Estimates for ideal, clean interfaces

Calculations on B2 HoMg(100) grown on tetragonal HfO2(001) with ML-predicted r²SCAN+rVV10 (remark: this method failed a lab check: work of separation) yield a work of interfacial separation of 2.04 J/m².